Estimated by a model fitted to DFT

cubic Co(111)/cubic ScRh₃(111) was studied in ML-predicted r²SCAN+rVV10, where its work of separation equals 4 J/m². Within ML-predicted r²SCAN+rVV10, cubic Ti₃AlC(100)/tetragonal AgLaOS(001) (remark: this method failed a lab check: work of separation) is found to have a work of separation of 2.6 J/m². Within ML-predicted r²SCAN+rVV10, Pm-3m TiRu(111) on Fm-3m NiSi2(111) is found to have a work of separation of 4.3 J/m². rhombohedral KLaO₂(10-14)/rhombohedral BaGeF₆(10-10) was studied in ML-predicted r²SCAN+rVV10, where its work of separation equals 0.5 J/m². Within ML-predicted r²SCAN+rVV10, cubic Sc₃InN(100)/tetragonal LaOF(001) (remark: this method failed a lab check: work of separation) is found to have a work of separation of 1.3 J/m². tetragonal Nb₃Si₂(100)/cubic TiTc(100) was studied in ML-predicted r²SCAN+rVV10, where its work of separation equals 5.6 J/m². Within ML-predicted r²SCAN+rVV10, tetragonal Bi₂O₂Se(112)/hexagonal Li₃As(10-11) is found to have a work of separation of 1.3 J/m². Within ML-predicted r²SCAN+rVV10, P63/mmc SrCuAs(10-10) on I-4 ZnAl2Te4(100) is found to have a work of separation of 0.6 J/m². Pm-3m Ti3InN(100) on Pnma PbCl2(100) was studied in ML-predicted r²SCAN+rVV10 (remark: this method failed a lab check: work of separation), where its work of separation equals 1.5 J/m². Fd-3m LuIr2(100) on I4/mmm Ca4Sb2O(001) was studied in ML-predicted r²SCAN+rVV10 (remark: this method failed a lab check: work of separation), where its work of separation equals 1.8 J/m². Within ML-predicted r²SCAN+rVV10, orthorhombic ZrSi(010)/hexagonal La(0001) is found to have a work of separation of 2.4 J/m². Within ML-predicted r²SCAN+rVV10, cubic Ta(100)/cubic InAs(110) (remark: this method failed a lab check: work of separation) is found to have a work of separation of 2.9 J/m².